{"formula": "HfWTl", "sg": "I4/mmm", "xc": "ML-r²SCAN", "spin-orbit-corrected formation energy per atom [eV per atom]": 0.07}
{"formula": "VW3Se5S3", "sg": "P-1", "xc": "ML-r2SCAN+rVV10", "spin-orbit-corrected formation energy per atom [eV per atom]": -0.75}
{"formula": "Y3RhPtGa3Zn", "sg": "P-6", "xc": "ML-r²SCAN", "spin-orbit-corrected formation energy per atom [eV per atom]": -0.91}
{"formula": "Ti2V7Fe10Mo", "sg": "P4/mmm", "xc": "ML-r²SCAN", "spin-orbit-corrected formation energy per atom [eV per atom]": -0.06}